The material of interest, BeAs2 [I4122], has an ML-estimated enthalpy of formation of -0.22 eV/atom.